# Neural-network predictions

ML-r²SCAN predicts that K2SnO2 (space group P-1) has a r2SCAN-calculated ε_inf of 3.51.

ML-HSE predicts that UPbBa₂S₆ (space group #12) has a predicted E_g of 1.66 eV.